Compound & Space group & Case & Functional & Antisite pair formation energy (nearby sites) [eV] \\
\hline
Al$_8$As$_4$S$_7$Zn & R3m, #160 & paired Al-on-Zn and Zn-on-Al antisites, charge: 0 & ML-DFT (r2SCAN) & 0.38 \\
Eu2P2S6 & C2/c & P and S on each other's sites, charge: 0 & ML-DFT (r2SCAN) & 3.68 \\
AlCdSi7Te13 & P-1 & Si and Te on each other's sites, charge: 0 & ML-r2SCAN+rVV10 & 1.96 \\
O$_6$PbV$_2$ & P2$_1$/c, #14 & paired O-on-V and V-on-O antisites, charge: 0 & ML-DFT (r2SCAN) & 6.48 \\
thallium antimony telluride (TlSbTe$_2$) & Pnma, #62 & paired Tl-on-Sb and Sb-on-Tl antisites, charge: 0 & ML-r2SCAN+rVV10 & 0.35 \\
AgAl$_2$Sc & P4/mmm, #123 & paired Ag-on-Sc and Sc-on-Ag antisites, charge: 0 & ML-DFT (r2SCAN) & 1.21 \\
BaFMnSb & P$\bar{4}$2m, #111 & paired Sb-on-Mn and Mn-on-Sb antisites, charge: 0 & ML-DFT (r2SCAN) & 4.75 \\
Pr3Ga3Bi4 & I-43d & Ga and Bi on each other's sites, charge: 0 & ML-r2SCAN+rVV10 & 1.27 \\
titanium nitride (TiN) & Im$\bar{3}$m, #229 & paired N-on-Ti and Ti-on-N antisites, charge: 0 & ML-DFT (r2SCAN) & 13.63 \\
Ta6C5 & Cmmm & Ta and C on each other's sites, charge: 0 & ML-DFT (r2SCAN) & 9.59 \\
Sc2MnZrS6 & P21/c & Mn and Zr on each other's sites, charge: 0 & ML-DFT (r2SCAN) & 0.53 \\
Ba$_3$Ge$_4$Ru$_6$Sc$_3$ & P4/m, #83 & paired Ru-on-Sc and Sc-on-Ru antisites, charge: 0 & ML-DFT (r2SCAN) & 2.37 \\
Au$_8$Ru$_4$Si$_2$Ta$_3$V & Pmmm, #47 & paired Ru-on-Ta and Ta-on-Ru antisites, charge: 0 & ML-DFT (r2SCAN) & 0.86 \\
BaHgSn & P6$_3$mc, #186 & paired Hg-on-Sn and Sn-on-Hg antisites, charge: 0 & ML-DFT (r2SCAN) & 0.41 \\
Al$_2$Ca$_3$Co$_5$Cr$_4$Si$_8$ & R$\bar{3}$m, #166 & paired Ca-on-Al and Al-on-Ca antisites, charge: 0 & ML-DFT (r2SCAN) & 2.51 \\
Ag$_2$S$_4$ScY & P2/m, #10 & paired Sc-on-Y and Y-on-Sc antisites, charge: 0 & ML-DFT (r2SCAN) & -0.16 \\
lithium aluminum disulfide (LiAlS$_2$) & I$\bar{4}$2d, #122 & paired Al-on-Li and Li-on-Al antisites, charge: 0 & ML-DFT (r2SCAN) & 2.10 \\
AuIr$_5$Si & P4/mmm, #123 & paired Au-on-Ir and Ir-on-Au antisites, charge: 0 & ML-DFT (r2SCAN) & -0.11 \\
ordered In$_{0.125}$Al$_{0.875}$Sb & R3, #146 & paired Al-on-In and In-on-Al antisites, charge: 0 & ML-r2SCAN+rVV10 & -0.09 \\
MoS$_6$W$_2$ & R3m, #160 & paired S-on-Mo and Mo-on-S antisites, charge: 0 & ML-r2SCAN+rVV10 & 8.64 \\
SbTc$_2$ & Pnma, #62 & paired Tc-on-Sb and Sb-on-Tc antisites, charge: 0 & ML-DFT (r2SCAN) & 2.10 \\
CdMnO$_4$Sn & Imma, #74 & paired Sn-on-Cd and Cd-on-Sn antisites, charge: 0 & ML-r2SCAN+U & 0.47 \\
HfRu$_2$Zn$_3$ & P$\bar{3}$, #147 & paired Zn-on-Ru and Ru-on-Zn antisites, charge: 0 & ML-DFT (r2SCAN) & 0.45 \\
AuInTe$_2$ & P$\bar{4}$m2, #115 & paired Te-on-Au and Au-on-Te antisites, charge: 0 & ML-DFT (r2SCAN) & 1.73 \\
Ga$_3$O$_{11}$Zn$_3$ & Pn$\bar{3}$, #201 & paired Ga-on-Zn and Zn-on-Ga antisites, charge: 0 & ML-DFT (r2SCAN) & 0.09 \\
zinc metagermanate (ZnGeO$_3$) & R3c, #161 & paired Ge-on-Zn and Zn-on-Ge antisites, charge: 0 & ML-DFT (r2SCAN) & 0.56 \\
PdAsO & Immm & As and O on each other's sites, charge: 0 & ML-DFT (r2SCAN) & 2.75 \\
Bi$_3$CaO$_9$Re & Fddd, #70 & paired Bi-on-Ca and Ca-on-Bi antisites, charge: 0 & ML-DFT (r2SCAN) & 0.38 \\
In$_2$MoO$_6$ & C2/c, #15 & paired In-on-Mo and Mo-on-In antisites, charge: 0 & ML-DFT (r2SCAN) & 2.30 \\
CuIr$_2$K$_2$MnP$_3$ & C2, #5 & paired Mn-on-Cu and Cu-on-Mn antisites, charge: 0 & ML-DFT (r2SCAN) & 0.33 \\
AlGaO$_3$ & Pnma, #62 & paired Ga-on-Al and Al-on-Ga antisites, charge: 0 & ML-DFT (r2SCAN) & 0.16 \\
Ga$_4$S$_4$Sn & Cm, #8 & paired Ga-on-Sn and Sn-on-Ga antisites, charge: 0 & ML-r2SCAN+rVV10 & 1.04 \\